Estimated by a model fitted to DFT

formula & theory & remark & W$_{sep}$ [J m-2] \\
\hline
Pm-3m TbMg(100) on P4/mmm MnPt(110) & ML-r²SCAN+rVV10 & - & 3.4 \\
BiTi$_{8}$O$_{7}$ (010) covered by Nb (111) & ML-r²SCAN+rVV10 & - & 2.5 \\
TaAs (103) covered by Co$_{2}$AlSi$_{2}$ (0001) & ML-r²SCAN+rVV10 & - & 1.9 \\
Cu$_{2}$GeTe$_{3}$ (101) covered by TaTe$_{2}$ (20$\bar{1}$) & ML-r²SCAN+rVV10 & - & 0.5 \\
Zn$_{2}$PN$_{3}$ (100) covered by SiS$_{2}$ (100) & ML-r²SCAN+rVV10 & - & 0.4 \\
P63/mmc Lu(0001) on I4/mcm Fe2B(101) & ML-r²SCAN+rVV10 & - & 3.8 \\
Al (111) covered by Hf$_{3}$AlN (001) & ML-r²SCAN+rVV10 & - & 2.7 \\
Nb$_{3}$Si (110) covered by Ti$_{3}$Al (0001) & ML-r²SCAN+rVV10 & - & 4.4 \\
TaC (100) covered by Zr$_{2}$Si (001) & ML-r²SCAN+rVV10 & - & 3.2 \\
AlGa$_{3}$N$_{4}$ (010) [wurtzite (11-20)] covered by TiAl (101) & ML-r²SCAN+rVV10 & this method failed a lab check: work of separation & 2.6 \\
AgAlS$_{2}$ (110) covered by HoS (100) & ML-r²SCAN+rVV10 & this method failed a lab check: work of separation & 1.1 \\
Ir (001)/N-terminated antiperovskite-type Ti$_{3}$AlN (111) interface & ML-r²SCAN+rVV10 & this method has passed no lab check, and failed one on pairs that react & 5.1 \\
Nb$_{3}$B$_{4}$ (001) covered by FeNi$_{3}$ (100) & ML-r²SCAN+rVV10 & - & 4.6 \\
Pnma BaCl2(100) on F-43m CdTe(100) & ML-r²SCAN+rVV10 & - & 0.4 \\
Zr$_{3}$Te (110) covered by Cr$_{3}$C$_{2}$ (001) & ML-r²SCAN+rVV10 & - & 4.3 \\
NbIr (101) covered by Al (110) & ML-r²SCAN+rVV10 & - & 3.4 \\